# Learned estimates of DFT results for possibly hypothetical materials

ML-hybrid DFT (HSE06) predicts that Sr2CN2F2 (Cmce) has a predicted band gap of 5.1 eV.
ML-HSE06 + spin-orbit coupling gives Al0.5Ga0.5P/In0.5Ga0.5As0.5625P0.4375 on GaAs(001) (remark: this method failed a lab check) a CBO (In0.5Ga0.5As0.5625P0.4375 − Al0.5Ga0.5P) of 0.0 eV.
ML-DFT (r2SCAN) predicts that C4H5CoN9 (P21/c) has a mean linear CTE at 300 K of 19 10⁻⁶/K.
ML-DFT (r2SCAN) gives MgYNdSiO6 (Pc) a G-modulus of 102 GPa.
ML-hybrid DFT (HSE06) gives a native fluorine interstitial in ZnBaF4 (I4_1/a) (remark: further charges may be stable) a trap level Et − Ev (0/-) of 1.6 eV.
ML-hybrid DFT (HSE06) predicts that Ti on Al's site in AgZnAlTe3 (F222) (remark: further charges may be stable) has a trap level Et − Ev (+/0) of 0.2 eV.
ML-r²SCAN+rVV10 gives PbLiBrCl2 (Cmcm) a predicted band gap of 3.9 eV.
ML-DFT (r2SCAN) predicts that WPb6O8 (F-43m) has a mh of 4 m₀.
ML-DFT (r2SCAN) gives C7H7BrN2O (P-1) an electronic dielectric constant of 3.1.
ML-DFT (r2SCAN) gives barium in aluminum at 700 K a grain-boundary segregation free energy ΔG_seg of -2.2 eV.
ML-DFT (r2SCAN) predicts that Rh6RbGe3Si (P-6m2) has an E_f of -0.5 eV/atom.
ML-DFT (r2SCAN) predicts that KCdN3O6 (R3) has an E_f of -0.7 eV/atom.